Estimates only: a machine-learned model predicted what each named method would give, and no value below is a calculation or measurement. Some random noise has been added.

For the relaxed work of separation for the Nb(110)/GaN(10-10) (wurtzite structure) boundary decorated with 1.3e15 atoms/cm² of C (remark: this method failed its lab check), the ML-estimated r2SCAN+rVV10 value is 1.90 J/m².
The value we adopt for the ML-estimated r2SCAN segregation energy (negative when the best interface site is more stable than a site inside the semiconductor) of the amorphous Sc0.9Si0.1O1.55/Ge(001) heterointerface hosting Mg at a site normally held by Ge (remark: an idealized interface; a learned potential made the glass) is about -2.1 eV.
Note that the ML-estimated HSE06 total cluster binding energy for the vacancy-dopant cluster Mg3BeV in Si (Fd-3m) (remark: all defects neutral) is about 5.8 eV.
Estimated work of separation (relaxed separated slabs minus the joined interface, per unit area, with the impurity on its preferred side) for Cr(110) deposited over 3.3e14 N atoms per square centimetre on TiSi-ended Mn5Si3-type Ti5Si3(10-11) (remark: this method has passed no lab check, and failed one on pairs that react) (ML-estimated r2SCAN+rVV10): 3.3 J/m².
ML-estimated HSE06 binding energy (cost of moving the two defects far apart, all species neutral) for one Sr atom in place of a host Ge atom in the first coordination shell of a vacancy in Ge (Fd-3m): about 2.8 eV.
Density functional theory with ML-estimated r2SCAN puts the work of separation for the W(110)/Mn5Si3-type Ti5Si3(10-10) interface after the addition of C impurities at 4.6e14 cm⁻² (remark: not checked against measurements) at 4.6 J/m².
With ML-estimated r2SCAN, the relaxed work of adhesion for the Y(0001)/ZrO2(001) (tetragonal zirconia structure) stack with B at a dose of 7.0e14 cm^-2 between the layers (remark: not checked against measurements) is about 1.3 J/m2.
Note on a pair of adjacent defects in germanium comprising the Li interstitial and an extra C atom between lattice sites: binding energy (cost of moving the two defects far apart, all species neutral) with ML-estimated HSE06 is about 1.14 eV.
If ML-estimated r2SCAN+rVV10 is used for an overlayer of Cu(111) on anti-CdI2-type Nb2C(01-11) with 9.9 O atoms per square nanometre at the buried interface (remark: this method has passed no lab check, and failed one on pairs that react), the resulting film-substrate work of separation (including relaxation, with the impurity remaining on the surface where it is more stable) is 1.1 J/m2.
With the ML-estimated r2SCAN functional, the segregation energy (dopant energy at the best interface site minus that inside the semiconductor) for interstitial Zn at the Si(110) face beneath a layer of CaSi (remark: an idealized interface) works out to -1.1 eV.
Question: For the vacancy-dopant cluster S2GeV in Si (remark: all defects neutral), what is the total vacancy-dopant binding energy in ML-estimated HSE06? Answer: 6.21 eV.
We report the ML-estimated r2SCAN segregation energy (best interface site versus semiconductor bulk, negative values favour pile-up) for interstitial F at the interface of Hf3Si2 on Si(001) (remark: an idealized interface) as -0.87 eV.
For Zn occupying one Si site and interstitial Co side by side in SiGe, ordered as zinc blende (the real alloy is random), ML-estimated HSE06 gives the neutral binding energy (referenced to the two isolated neutral defects, positive if pairing is favoured) as 1.6 eV.
Checked the ML-estimated r2SCAN+rVV10 relaxed interfacial work of separation for a layer of Ni(111) on a substrate of MnP-type NiGe(210) with 12.0 atoms of Zr per square nanometre sandwiched between them (remark: this method has passed no lab check, and failed one on pairs that react) and got 3.5 J/m².
Note on Ba on a host lattice site and the N_i defect side by side in silicon: neutral-pair binding energy (positive when the pair is more stable than its separate neutral parts) with ML-estimated HSE06 is 2.2 eV.
System: a pair of adjacent defects in hexagonal La2O3 comprising an extra Zr atom between lattice sites and a single Bi atom replacing O (remark: all defects neutral); functional: ML-estimated HSE06; pair binding energy: 3.07 eV.
The ML-estimated HSE06 value of the neutral complex binding energy for one Se atom in place of a host O atom and one Sb atom in place of a host O atom side by side in BeO is 0.8 eV.
